Calculated results with some random noise added

{"compound": "zinc-blende AlAs", "system": "substitutional Te on the As sublattice beside an O_As substitution", "method": "approximate HSE06", "binding energy for O_As(+1) + Te_As(+1) → O_As–Te_As(+2) [eV]": 0.04}
{"compound": "zinc-blende ZnS", "system": "H_i defect and an extra H atom between lattice sites side by side", "method": "approximate HSE06", "complex binding energy with E_F at mid-gap [eV]": 1.37}